ML-PBE0 gives Ba2AlTaO6 (barium aluminum tantalate) in R-3m an estimated bandgap of 5.8 eV.

ML-r2SCAN predicts that La in Pd at 900 K has a grain boundary segregation free energy of -0.9 eV.

ML-r2SCAN predicts that a Fe3Si/GaN(10-10) stack has an interface energy E_int of 2.6 J/m².

ML-r2SCAN gives Ga7Cu3Sn2IrAu8 in Cm a shear modulus of 29 GPa.